Approximate values from a learned model for materials that may not exist (not first-principles results).

ML-r²SCAN and r²SCAN+rVV10 run on RhAsP (C2) finished: electronic permittivity = 21.5
ML-HSE run on Ni3MoO6 (C2) finished: electronic permittivity = 5.16
ML-r²SCAN run on K6CdCl8 (I4/mmm) finished: electronic permittivity by r2SCAN = 2.34
ML-HSE06, on the structure from r²SCAN run on ordered GaSb0.75As0.25 (I-42m) finished: electronic permittivity in HSE06 = 13.1
ML-r²SCANh run on Hg2NpO4 (C2/c) finished: electronic permittivity = 5.42
ML-r²SCAN run on K2NaY2(AsS4)3 (I41/acd) finished: electronic permittivity by r2SCAN = 4.75
ML-HSE run on Ag2PdSnF8 (P-1) finished: electronic permittivity = 2.61
ML-HSE run on BaMo2O2(P2O7)2 (P21/c) finished: electronic permittivity = 2.98
ML-r²SCAN and r²SCAN+rVV10 run on ordered Sb2Te2.25S0.75 (P31) finished: electronic permittivity = 24.8
ML-r²SCAN run on Zr2Pd2S6 (R-3) finished: electronic permittivity by r2SCAN = 13.2
ML-HSE run on HgWO4 (Pca21) finished: electronic permittivity = 4.83
ML-r²SCAN and r²SCAN+rVV10 run on CdGa2Te4 (P-421m) finished: electronic permittivity = 8.8
ML-r²SCAN run on La2ZnTi3O10 (I-4m2) finished: electronic permittivity = 5.16
ML-r²SCAN run on Ba3CeTe7 (Imm2) finished: electronic permittivity by r2SCAN = 9.6
ML-r²SCAN run on CaYON (P4/mmm) finished: electronic permittivity = 5.94
ML-HSE run on KLiPrPaO5 (P4/nmm) finished: electronic permittivity = 3.47